# A fitted model's guesses for possibly hypothetical materials (not calculations)

tetragonal ZrH2(101) on a wolframite-type InNbO4(010) substrate
functional: ML-r2SCAN+rVV10 with HSE06 band edges
remark: this method failed a lab check
barrier height ΦBn: 0.85 eV

body-centered cubic Nb(100) on a cubic La2Hf2O7(110) substrate
functional: ML-r2SCAN+rVV10 with HSE06 band edges
remark: this method failed a lab check
barrier height ΦBn: 1.60 eV

P63/mmc Co(0001) on Fm-3m SrS(100)
functional: ML-r2SCAN+rVV10 with HSE06 band edges
remark: this method failed a lab check
barrier height ΦBn: 0.77 eV

orthorhombic Ni2Si(001) on an orthorhombic GeS(100) substrate
functional: ML-r2SCAN+rVV10 with HSE06 band edges
remark: this method failed a lab check
barrier height ΦBn: 0.82 eV

orthorhombic CuSe2(010) on a zircon-type HfSiO4(101) substrate, coincidence cell 3
functional: ML-r2SCAN+rVV10 with HSE06 band edges
remark: this method failed a lab check
barrier height ΦBn: 5.39 eV

I4/mmm In(101) on Cm B4C(010)
functional: ML-r2SCAN+rVV10 with HSE06 band edges
remark: this method failed a lab check
barrier height ΦBn: 2.07 eV

orthorhombic AuSn4(010) on a t-HfO2(101) substrate, coincidence cell 3
functional: ML-r2SCAN+rVV10 with HSE06 band edges
remark: this method failed a lab check
barrier height ΦBn: 2.11 eV

cubic TiN(100) on a tetragonal Cu2CdSnS4(001) substrate
functional: ML-r2SCAN+rVV10 with HSE06 band edges
remark: this method failed a lab check
barrier height ΦBn: 0.00 eV

3C-Ag(100) on a cubic Rb3AuO(110) substrate
functional: ML-r2SCAN+rVV10 with HSE06 band edges
remark: this method failed a lab check
barrier height ΦBn: 0.66 eV

MgCu2-type YNi2(100) on a B1 MgO(100) substrate
functional: ML-r2SCAN+rVV10 with HSE06 band edges
remark: this method failed a lab check
barrier height ΦBn: 2.37 eV

cubic Nb3Sn(110) on an orthorhombic ZrGeTe4(010) substrate
functional: ML-r2SCAN+rVV10 with HSE06 band edges
remark: this method failed a lab check
barrier height ΦBn: 0.29 eV

cubic SrTl(110) on a rhombohedral CaPtF6(01-12) substrate
functional: ML-r2SCAN+rVV10 with HSE06 band edges
remark: this method failed a lab check
barrier height ΦBn: 1.04 eV

cubic Ca(100) on a monoclinic Li3TaO4(010) substrate
functional: ML-r2SCAN+rVV10 with HSE06 band edges
remark: this method failed a lab check
barrier height ΦBn: 0.70 eV

cubic MgPd(100) on a tetragonal SnO2(110) substrate
functional: ML-r2SCAN+rVV10 with HSE06 band edges
remark: this method failed a lab check
barrier height ΦBn: -0.41 eV

I41/amd Sn(101) on Pm-3m TlBr(110)
functional: ML-r2SCAN+rVV10 with HSE06 band edges
remark: this method failed a lab check
barrier height ΦBn: 0.22 eV

orthorhombic Ni2Si(101) on a cubic antiperovskite Na3OCl(100) substrate
functional: ML-r2SCAN+rVV10 with HSE06 band edges
remark: this method failed a lab check
barrier height ΦBn: 0.56 eV

rhombohedral Ti5Al2C3(0001) on a stannite-type Cu2CdGeTe4(001) substrate
functional: ML-r2SCAN+rVV10 with HSE06 band edges
remark: this method failed a lab check
barrier height ΦBn: 0.36 eV

P-6m2 WN(10-10) on Pnma BaI2(001)
functional: ML-r2SCAN+rVV10 with HSE06 band edges
remark: this method failed a lab check
barrier height ΦBn: 2.82 eV

Pbcn Mo2C(101) on R-3 CaSnF6(01-12)
functional: ML-r2SCAN+rVV10 with HSE06 band edges
remark: this method failed a lab check
barrier height ΦBn: 1.01 eV

TiSi2(010) (Cmcm) on a trigonal Ge2Sb2Te5(0001) substrate
functional: ML-r2SCAN+rVV10 with HSE06 band edges
remark: this method failed a lab check
barrier height ΦBn: -0.10 eV

Pm-3m NiAl(110) on F-43m BAs(100)
functional: ML-r2SCAN+rVV10 with HSE06 band edges
remark: this method failed a lab check
barrier height ΦBn: 1.40 eV

orthorhombic MoP2(010) on a NaCl-type KH(100) substrate
functional: ML-r2SCAN+rVV10 with HSE06 band edges
remark: this method failed a lab check
barrier height ΦBn: 3.73 eV

cubic Sr3SnO(100) on a cubic CaO(100) substrate
functional: ML-r2SCAN+rVV10 with HSE06 band edges
remark: this method failed a lab check
barrier height ΦBn: 1.98 eV

I4/mcm CuAl2(110) on P63/mmc GaSe(0001)
functional: ML-r2SCAN+rVV10 with HSE06 band edges
remark: this method failed a lab check
barrier height ΦBn: 0.43 eV